Estimated by a model fitted to DFT

## Os (0001)/rutile-type GeO2 (100)
surrogate r2SCAN+rVV10 results
remark: this method failed a lab check: a work of adhesion's change between two substrates
ideal work of separation: 1.34 J/m²

## ZrGe2 (010) on top of ScSe (100)
surrogate r2SCAN+rVV10 results
ideal work of separation: 2.69 J/m²

## CaGeN2 (110) on top of Ca2Si (001)
surrogate r2SCAN+rVV10 results
ideal work of separation: 1.35 J/m²

## Pa-3 PdSb2(110) on Fm-3m YH2(111)
surrogate r2SCAN+rVV10 results
ideal work of separation: 1.63 J/m²

## Bi(0001) on Ca-ended CaTiO3(010) (orthorhombic perovskite structure)
surrogate r2SCAN+rVV10 results
remark: this method failed a lab check: a work of adhesion's change between two substrates
ideal work of separation: 0.39 J/m²

## Ba3SnO (100) on top of CaMg2Sb2 (0001)
surrogate r2SCAN+rVV10 results
remark: this method failed a lab check: work of separation
ideal work of separation: 1.14 J/m²

## Cmcm TaB(111) on Pm-3m HoTl(111)
surrogate r2SCAN+rVV10 results
ideal work of separation: 2.93 J/m²

## PdSi (011) on top of PdCu3 (100)
surrogate r2SCAN+rVV10 results
ideal work of separation: 3.03 J/m²

## ThRh3 (110) on top of cubic C (110)
surrogate r2SCAN+rVV10 results
remark: this method failed a lab check: work of separation
ideal work of separation: 4.73 J/m²

## Pm-3m TiTc(111) on Fm-3m CoSi2(111)
surrogate r2SCAN+rVV10 results
ideal work of separation: 4.66 J/m²

## LiPd (0001) on top of AuZn (111)
surrogate r2SCAN+rVV10 results
ideal work of separation: 2.59 J/m²

## Mg2GeO4 (110) on top of Ba3Nb2O8 (01-12)
surrogate r2SCAN+rVV10 results
ideal work of separation: 1.94 J/m²

## I4/mcm Ta2Ni(211) on P63/mmc Ti2GaN(0001)
surrogate r2SCAN+rVV10 results
ideal work of separation: 5 J/m²

## TaRuSb (110) on top of Na2PtO2 (001)
surrogate r2SCAN+rVV10 results
ideal work of separation: 1.27 J/m²

## Ru (10-10) on top of RuO2 (110)
surrogate r2SCAN+rVV10 results
ideal work of separation: 2.92 J/m²

## Pd (110) on top of Ar (111)
surrogate r2SCAN+rVV10 results
remark: this method failed a lab check: work of separation
ideal work of separation: 0.21 J/m²

## CoAl (100) on top of Zr3Ge (100)
surrogate r2SCAN+rVV10 results
ideal work of separation: 5.2 J/m²

## Pm-3m TiIr3(111) on Cmcm BaPd(010)
surrogate r2SCAN+rVV10 results
ideal work of separation: 2.01 J/m²

## Sb (0001) on top of hexagonal CdS (0001)A
surrogate r2SCAN+rVV10 results
remark: this method failed a lab check: work of separation
ideal work of separation: 0.34 J/m²

## Pnnm RuSb2(110) on R-3m SrCN2(01-12)
surrogate r2SCAN+rVV10 results
ideal work of separation: 0.4 J/m²

## ZrW2 (110) on top of W2B (001)
surrogate r2SCAN+rVV10 results
ideal work of separation: 5.81 J/m²

## I4/mmm TaNi2(112) on I4/mmm SnF4(001)
surrogate r2SCAN+rVV10 results
remark: this method failed a lab check: work of separation
ideal work of separation: 1.89 J/m²

## hexagonal Co (0001) on top of Hf2Si (211)
surrogate r2SCAN+rVV10 results
ideal work of separation: 4.17 J/m²

## LaZn5 (11-21) on top of W2C (010)
surrogate r2SCAN+rVV10 results
ideal work of separation: 3.65 J/m²

## Fddd TiGe2(010) on I4/mmm TaNi2(110)
surrogate r2SCAN+rVV10 results
ideal work of separation: 3.29 J/m²

## Fm-3m TiN(100) on I-42d CdGeAs2(100)
surrogate r2SCAN+rVV10 results
remark: this method failed a lab check: work of separation
ideal work of separation: 0.9 J/m²

## Ti9Se2 (100) on top of HfTe2 (0001)
surrogate r2SCAN+rVV10 results
ideal work of separation: 1.66 J/m²

## Fm-3m TaC(100) on Pnma PbCl2(001)
surrogate r2SCAN+rVV10 results
remark: this method failed a lab check: work of separation
ideal work of separation: 0.53 J/m²

## fcc Co (100) on top of TaAs2 (10-1)
surrogate r2SCAN+rVV10 results
ideal work of separation: 2.62 J/m²

## KLuS2 (0001) on top of InPO4 (010)
surrogate r2SCAN+rVV10 results
ideal work of separation: 0.57 J/m²

## TaRu (111) on top of AlP (111)A
surrogate r2SCAN+rVV10 results
remark: this method failed a lab check: work of separation
ideal work of separation: 3.3 J/m²

## Mo2C (111) on top of Zr (10-11)
surrogate r2SCAN+rVV10 results
ideal work of separation: 4.47 J/m²